Estimates for ideal, clean interfaces

Nb3Sn(111) [Pm-3n]/SrV2O6(100) [Pnma] / surrogate r²SCAN+rVV10 (remark: this method failed a lab check: work of separation) / work of separation: 1.8 J/m²
Im-3m Ta(100) on Pm-3m PdCu3(100) / surrogate r²SCAN+rVV10 / work of separation: 3.98 J/m²
I4/mcm Hf2Ge(112) on P6/mmm HfB2(0001) / surrogate r²SCAN+rVV10 / work of separation: 4.97 J/m²
SrCN2(01-12) [R-3m]/GdScO3(001) [Pnma] / surrogate r²SCAN+rVV10 / work of separation: 1.44 J/m²
interface between Pt(111) and BeAl2O4(100) (olivine type) / surrogate r²SCAN+rVV10 (remark: this method failed a lab check: a work of adhesion's change between two substrates) / work of separation: 1.54 J/m²
Pd3Sn(100) [Pm-3m]/Sc5Ge3(10-10) [P63/mcm] / surrogate r²SCAN+rVV10 / work of separation: 4 J/m²
Sc5Ge3(10-10) [P63/mcm]/BaTiO3(100) [P4mm] / surrogate r²SCAN+rVV10 (remark: this method failed a lab check: work of separation) / work of separation: 2.67 J/m²
SrSn2As2(0001) [R-3m]/BaF2(110) [Fm-3m] / surrogate r²SCAN+rVV10 (remark: this method failed a lab check: work of separation) / work of separation: 0.2 J/m²